# Surrogate-model predictions for known or invented materials (not simulated directly)

InxGa1−xAs (x = 0.8125)/Al0.25Ga0.75As0.8125Sb0.1875 heterostructure on InAs(001); ML-HSE06 + spin-orbit coupling (remark: this method failed a lab check); VBM of the first layer relative to the second layer: -0.2 eV
KNa3Ga4Te6 in C2/m; ML-r2SCAN meta-GGA; rigidity modulus: 14 GPa
InxGa1−xAs (x = 0.3125)/ZnxMg1−xS (x = 0.1875) heterostructure on Ge(110); ML-HSE06 + spin-orbit coupling (remark: this method failed a lab check); VBM of the first layer relative to the second layer: 2.5 eV
H16C18BrN4Cl in P-1; ML-r2SCAN+rVV10; B_0: 12 GPa
AuLuPbS3 in Cmcm; ML-r2SCAN and r2SCAN+rVV10; static ε_r: 36
trigonal SrMg2N2(0001)/rhombohedral CaSnF6(11-20) junction; ML-r2SCAN+rVV10 with HSE06 band edges; VBM of the film relative to the substrate: 6.4 eV
Zn14AgTlS16 in P-4m2; ML-r2SCANh; static ε_r: 9
Ag3Sc2KTe5 in Cmcm; ML-HSE06 hybrid DFT; estimated E_g: 1.2 eV
amorphous Mo64Nb23Co13; ML-r2SCAN meta-GGA (remark: a learned potential made the glass); density: 9.4 g/cm3
InAsSe in Pnma; ML-r2SCAN and r2SCAN+rVV10; static ε_r: 13
I4/mmm In(110) on P3121 GaPO4(10-10), fit 3; ML-r2SCAN+rVV10 with HSE06 band edges (remark: this method failed a lab check); Schottky barrier height for electrons: 0.7 eV
Ni(001)/SnO(001) interface; ML-r2SCAN+rVV10 with HSE06 band edges; Schottky barrier height for electrons: -0.1 eV